{"formula": "Ti4Ir5Ga", "sg": "P4/mmm", "xc": "ML-r²SCAN", "solar absorptance at zero transmittance [%]": 44}
{"formula": "ZnAu6Mg5", "sg": "No. 71", "xc": "ML-r²SCAN", "solar absorptance at zero transmittance [%]": 15}
{"formula": "CdAu2La", "sg": "No. 225", "xc": "ML-r²SCAN", "solar absorptance at zero transmittance [%]": 31}
{"formula": "AlIn2ZnBa", "sg": "No. 119", "xc": "ML-r²SCAN", "solar absorptance at zero transmittance [%]": 41}
{"formula": "Re3Cu2Zr3Ge", "sg": "No. 4", "xc": "ML-r²SCAN", "solar absorptance at zero transmittance [%]": 44}
{"formula": "Sc3LaGe2", "sg": "No. 129", "xc": "ML-r²SCAN", "solar absorptance at zero transmittance [%]": 52}
{"formula": "Zn2Y9Sb4S3", "sg": "No. 71", "xc": "ML-r2SCAN+rVV10", "solar absorptance at zero transmittance [%]": 58}
{"formula": "BiFe2Ni", "sg": "P4/mmm", "xc": "ML-r²SCAN", "solar absorptance at zero transmittance [%]": 37}
{"formula": "Y16Ni7OsRh8", "sg": "Amm2", "xc": "ML-r²SCAN", "solar absorptance at zero transmittance [%]": 41}
{"formula": "Ga3Rh4MgCa2", "sg": "No. 38", "xc": "ML-r²SCAN", "solar absorptance at zero transmittance [%]": 38}
{"formula": "Sr2Zn12Ga2Ag17Ge3", "sg": "P-4m2", "xc": "ML-r²SCAN", "solar absorptance at zero transmittance [%]": 24}
{"formula": "BiNi2Ca8", "sg": "No. 12", "xc": "ML-r²SCAN", "solar absorptance at zero transmittance [%]": 45}